UAsS in I4/mmm by ML-r²SCAN => least unscreened plasma energy over polarisations 0.62 eV
LaNi5Si2 in Immm by ML-r²SCAN => least unscreened plasma energy over polarisations 2.77 eV
Zn5NiIr4 intermetallic in P4/mmm by ML-r²SCAN => least unscreened plasma energy over polarisations 5.48 eV
tantalum silicide Ta4Si in P21/m by ML-r²SCAN => least unscreened plasma energy over polarisations 2.33 eV
scandium nickel gallium germanide Sc3NiGa3Ge2 in P-62m by ML-r²SCAN => least unscreened plasma energy over polarisations 3.17 eV
Ba3Ag2Bi4 intermetallic in P-3m1 by ML-r²SCAN+rVV10 => least unscreened plasma energy over polarisations 0.66 eV
Zn5W6In in P41 by ML-r²SCAN => least unscreened plasma energy over polarisations 2.33 eV
yttrium ruthenium aluminum silicide Y2Ru5AlSi2 in P4/mbm by ML-r²SCAN => least unscreened plasma energy over polarisations 2.53 eV
Sc5Ru4Ir intermetallic in P4/mmm by ML-r²SCAN => least unscreened plasma energy over polarisations 6.25 eV
Pd5Al9Zr6La6N4 in R-3m by ML-r²SCAN => least unscreened plasma energy over polarisations 1.37 eV
HfPd6Au2 intermetallic in C2/m by ML-r²SCAN => least unscreened plasma energy over polarisations 3.52 eV
Nb8V5Pd5Ru2 intermetallic in P-1 by ML-r²SCAN => least unscreened plasma energy over polarisations 2.49 eV
CuSb5As4 in P4/nmm by ML-r²SCAN => least unscreened plasma energy over polarisations 5.73 eV
tantalum niobium tin telluride Ta4Nb2Sn3Te9 in P-1 by ML-r²SCAN+rVV10 => least unscreened plasma energy over polarisations 1.21 eV
calcium ruthenium gallium carbide Ca2Ru2Ga2C in R3 by ML-r²SCAN => least unscreened plasma energy over polarisations 2.56 eV
Zn7In4FeAu8 intermetallic in C2/m by ML-r²SCAN => least unscreened plasma energy over polarisations 4.12 eV